# Machine-learning estimates for real and hypothetical materials (not simulated directly)

ML-r²SCAN+rVV10 run on Fm-3m Pt(110) on R-3c LaAlO3(10-14) (remark: this method failed a lab check) finished: interface separation energy = 1.73 J/m2
ML-r²SCAN+rVV10 run on Ru2Si(001) grown on cubic tantalum nitride (100), fit 2 (remark: this method failed a lab check) finished: interface separation energy = 3.22 J/m2
ML-r²SCAN+rVV10 run on aluminum antimonide (100) grown on trigonal silica(10-10), fit 2 (remark: this method failed a lab check) finished: interface separation energy = 2.10 J/m2
ML-r²SCAN+rVV10 run on P63/mmc LaSeF(10-12) on Pm-3m CsPbCl3(110) (remark: this method failed a lab check) finished: interface separation energy = 0.73 J/m2
ML-r²SCAN+rVV10 run on cadmium telluride (100) grown on phosphorus(010) (remark: this method failed a lab check) finished: interface separation energy = 0.27 J/m2
ML-r²SCAN+rVV10 run on hafnium diselenide (0001) grown on hafnium trisulfide (001) (remark: this method failed a lab check) finished: interface separation energy = 0.28 J/m2
ML-r²SCAN+rVV10 run on RbDyS2(11-20) grown on dysprosium oxide (110) (remark: this method failed a lab check) finished: interface separation energy = 1.09 J/m2
ML-r²SCAN+rVV10 run on tin disulfide (0001) grown on zinc aluminum selenide (100) (remark: this method failed a lab check) finished: interface separation energy = 0.12 J/m2
ML-r²SCAN+rVV10 run on triiron aluminide (110) grown on pentamolybdenum trisilicide (110) (remark: this method failed a lab check) finished: interface separation energy = 4.42 J/m2
ML-r²SCAN+rVV10 run on scandium trialuminide (100) grown on BaMg2Bi2(0001) (remark: this method failed a lab check) finished: interface separation energy = 1.14 J/m2
ML-r²SCAN+rVV10 run on platinum(100) grown on lithium oxide (111) (remark: this method failed a lab check) finished: interface separation energy = 1.03 J/m2
ML-r²SCAN+rVV10 run on tantalum digermanide (10-10) grown on Ti8Se3(001), fit 3 (remark: this method failed a lab check) finished: interface separation energy = 3.37 J/m2
ML-r²SCAN+rVV10 run on lanthanum monoselenide (100) grown on Nb3Si2(100) (remark: this method failed a lab check) finished: interface separation energy = 1.87 J/m2
ML-r²SCAN+rVV10 run on Fm-3m YB12(111) on Fm-3m NbN(100) (remark: this method failed a lab check) finished: interface separation energy = 3.40 J/m2
ML-r²SCAN+rVV10 run on palladium monosilicide (101) grown on lithium hydride (100) (remark: this method failed a lab check) finished: interface separation energy = 0.91 J/m2
ML-r²SCAN+rVV10 run on NaScO2(10-14) grown on ε-GaSe(0001) (remark: this method failed a lab check) finished: interface separation energy = 0.33 J/m2